Estimated by a model fitted to DFT

## orthorhombic BaPdS2(110) with an orthorhombic chrome carbide (101) overlayer
ML-predicted r²SCAN+rVV10 results
remark: this method failed a lab check: work of separation
work per unit area to separate the interface into two free surfaces: 1.79 J/m2

## face-centered cubic gold(111) with a cubic yttrium dihydride (111) overlayer
ML-predicted r²SCAN+rVV10 results
work per unit area to separate the interface into two free surfaces: 2.3 J/m2

## trigonal silicon nitride (10-10) with an orthorhombic perovskite NdRhO3(001) overlayer
ML-predicted r²SCAN+rVV10 results
work per unit area to separate the interface into two free surfaces: 3.97 J/m2

## orthorhombic AlGaN2(100) [wurtzite (11-20)] with a hexagonal SrAg5(0001) overlayer
ML-predicted r²SCAN+rVV10 results
remark: this method failed a lab check: work of separation
work per unit area to separate the interface into two free surfaces: 1.37 J/m2